Neural-network predictions for materials that may not exist:

ML-DFT (r2SCAN) run on hexagonal intermetallic CaCuGa (P63/mmc) finished: ε″ (interband, 3 eV) = 4.1
ML-DFT (r2SCAN) run on tetragonal lanthanum manganese chromium germanide (La8Mn7CrGe8) (I4/m) finished: ε″ (interband, 3 eV) = 14
ML-DFT (r2SCAN) run on monoclinic barium copper silicide (Ba2CuSi) (P21/m) finished: ε″ (interband, 3 eV) = 9
ML-r2SCAN+rVV10 run on orthorhombic AsSb2Sc3 (Immm) finished: ε″ (interband, 3 eV) = 14
ML-r2SCAN+rVV10 run on orthorhombic indium telluride (InTe2) (Pnnm) finished: ε″ (interband, 3 eV) = 14
ML-DFT (r2SCAN) run on CePrGaCo2 (P-6m2) finished: ε″ (interband, 3 eV) = 14
ML-r2SCAN+rVV10 run on cubic bismuth sulfide (Bi5S8) (F-43m) finished: ε″ (interband, 3 eV) = 10
ML-DFT (r2SCAN) run on Ge2Au (Immm) finished: ε″ (interband, 3 eV) = 15
ML-DFT (r2SCAN) run on Mn5Cu4In (P4/mmm) finished: ε″ (interband, 3 eV) = 12
ML-DFT (r2SCAN) run on tetragonal intermetallic CrSnAl (P42/mmc) finished: ε″ (interband, 3 eV) = 19
ML-DFT (r2SCAN) run on monoclinic BNi8Si2 (C2/m) finished: ε″ (interband, 3 eV) = 10
ML-DFT (r2SCAN) run on cubic intermetallic MgHfRhPt (F-43m) finished: ε″ (interband, 3 eV) = 10
ML-DFT (r2SCAN) run on tetragonal intermetallic YAg6Ir2 (P4/mmm) finished: ε″ (interband, 3 eV) = 10
ML-DFT (r2SCAN) run on Mg6Ag5Zn (P2/m) finished: ε″ (interband, 3 eV) = 4.3
ML-DFT (r2SCAN) run on Zn2MnIr2AuGa2 (P-4m2) finished: ε″ (interband, 3 eV) = 13
ML-r2SCAN+rVV10 run on monoclinic barium palladium antimonide (BaPd2Sb2) (P21/m) finished: ε″ (interband, 3 eV) = 7.0
ML-DFT (r2SCAN) run on tetragonal intermetallic TaFe2Cu2 (I4/m) finished: ε″ (interband, 3 eV) = 18
ML-DFT (r2SCAN) run on orthorhombic intermetallic Ca5BaRh6 (Cmmm) finished: ε″ (interband, 3 eV) = 7.2
ML-DFT (r2SCAN) run on BaPt4Si2 (R-3m) finished: ε″ (interband, 3 eV) = 9
ML-DFT (r2SCAN) run on cubic intermetallic Ca3In (Pm-3m) finished: ε″ (interband, 3 eV) = 4.6
ML-DFT (r2SCAN) run on monoclinic intermetallic CaGaAl2 (P21/m) finished: ε″ (interband, 3 eV) = 19
ML-DFT (r2SCAN) run on monoclinic copper tin telluride (Cu2SnTe3) (C2/m) finished: ε″ (interband, 3 eV) = 12
ML-DFT (r2SCAN) run on hexagonal intermetallic Hf2Ru3Al (P63mc) finished: ε″ (interband, 3 eV) = 19
ML-DFT (r2SCAN) run on cubic intermetallic PtZn4 (Im-3m) finished: ε″ (interband, 3 eV) = 15
ML-DFT (r2SCAN) run on hexagonal intermetallic PtZrRh (P-62m) finished: ε″ (interband, 3 eV) = 22
ML-DFT (r2SCAN) run on La3Ni4As2 (C2/m) finished: ε″ (interband, 3 eV) = 11
ML-DFT (r2SCAN) run on tetragonal SbSr3Te4 (I4/mcm) finished: ε″ (interband, 3 eV) = 3.7
ML-DFT (r2SCAN) run on LaZr2B2 (I4/mmm) finished: ε″ (interband, 3 eV) = 13
ML-DFT (r2SCAN) run on rhombohedral hafnium zirconium vanadium silicide (Hf3ZrV4Si4) (R-3) finished: ε″ (interband, 3 eV) = 15
ML-DFT (r2SCAN) run on orthorhombic intermetallic Co2Zn3Ga (Pmm2) finished: ε″ (interband, 3 eV) = 14
ML-DFT (r2SCAN) run on orthorhombic lanthanum indium silicide (La12InSi5) (Immm) finished: ε″ (interband, 3 eV) = 11
ML-DFT (r2SCAN) run on tetragonal intermetallic Ca2TiY9 (P4/mmm) finished: ε″ (interband, 3 eV) = 7.8